Pt₂B(101̄0)/hexagonal YSi₂(101̄1) stack; ML-r²SCAN+rVV10 (remark: this method failed a lab check); ideal work of separation (W_sep) 3.01 J m-2
cubic TaN(100)/RbAu(110) stack; ML-r²SCAN+rVV10 (remark: this method failed a lab check); ideal work of separation (W_sep) 0.96 J m-2
BaMg₂P₂(0001)/CdTe(110) stack; ML-r²SCAN+rVV10 (remark: this method failed a lab check); ideal work of separation (W_sep) 0.50 J m-2
Se(101̄0)/SrTiO₃(100) stack; ML-r²SCAN+rVV10 (remark: this method failed a lab check); ideal work of separation (W_sep) 0.43 J m-2
Pt₂Ge₃(100)/La₂GeI₂(0001) stack; ML-r²SCAN+rVV10 (remark: this method failed a lab check); ideal work of separation (W_sep) 0.46 J m-2
Ba₂ZrS₄(110)/BaAg₂Se₂(100) (Pnma) stack; ML-r²SCAN+rVV10 (remark: this method failed a lab check); ideal work of separation (W_sep) 0.85 J m-2
Hf₂Si(101)/Ba₃P₂O₈(0001) stack; ML-r²SCAN+rVV10 (remark: this method failed a lab check); ideal work of separation (W_sep) 0.81 J m-2
NiMnSb(110)/WC(101̄1) stack, fit 4; ML-r²SCAN+rVV10 (remark: this method failed a lab check); ideal work of separation (W_sep) 3.26 J m-2
TaO₂(110)/CuGaS₂(101) stack; ML-r²SCAN+rVV10 (remark: this method failed a lab check); ideal work of separation (W_sep) 1.02 J m-2
GaP(110)/Ba₂Bi₂O₅(101̄) stack; ML-r²SCAN+rVV10 (remark: this method failed a lab check); ideal work of separation (W_sep) 0.67 J m-2
HfRu(110)/GaAs(110) stack; ML-r²SCAN+rVV10 (remark: this method failed a lab check); ideal work of separation (W_sep) 2.62 J m-2
Immm V3B4(001) on Pm-3m Sc3InN(100); ML-r²SCAN+rVV10 (remark: this method failed a lab check); ideal work of separation (W_sep) 3.60 J m-2